Machine-learning estimates, not calculations

formula, functional, remark, work of separation [J/m²]
W(110) on O-ended PtCoO2(01−11) (delafossite structure), estimated r2SCAN+rVV10, "this method has passed no lab check, and failed one on pairs that react", 3.71
Pm-3m PdCu3(111) on Cmcm YSi(010), estimated r2SCAN+rVV10, -, 2.87
CrB4(100) on top of Pt(100), estimated r2SCAN+rVV10, -, 5.17
Al(111) on top of Rb2PbCl6(110), estimated r2SCAN+rVV10, this method failed a lab check: work of separation, 1.21
Ta2GaC(0001) on top of CaH2(001), estimated r2SCAN+rVV10, this method failed a lab check: work of separation, 1.68
V(110) deposited on rock salt-structured TaN(110), estimated r2SCAN+rVV10, "this method has passed no lab check, and failed one on pairs that react", 4.94
I4/mcm Nb5Ge3(110) on Fm-3m LaH2(110), estimated r2SCAN+rVV10, -, 1.82
Cu3Au(110) on top of AgInS2(101), estimated r2SCAN+rVV10, this method failed a lab check: work of separation, 1.55
Pm-3n Cr3Si(100) on Pnnm PtGe2(101), estimated r2SCAN+rVV10, -, 3.73
Im-3m Cr(100) on Cmcm CaTi2O4(001), estimated r2SCAN+rVV10, -, 2.09
DyH2(111) on top of Ir(110), estimated r2SCAN+rVV10, -, 3.77
Nb3Si(100) on top of ThN(100), estimated r2SCAN+rVV10, -, 2.94